| formula | space group | method | mh [m_e] |
|---|---|---|---|
| Rb4VAs2F18 | #15 | ML-r²SCAN | 48 |
| TaMn2NbB2H4O12 | P21 | ML-r2SCAN+U | 11 |